Y3Rh5O12 (space group Ia-3d) was studied in ML-r2SCAN shifted to the HSE06 gap, where its refractive index at long wavelengths equals 2.52.